Properties predicted by machine learning for materials that may not exist (not first-principles results):

Si0.75Ge0.25/Si0.96875Ge0.03125 on Si0.25Ge0.75(110) by ML-HSE06 with spin–orbit coupling (remark: this method failed a lab check) => CBM of the second layer relative to the first layer -0.1 eV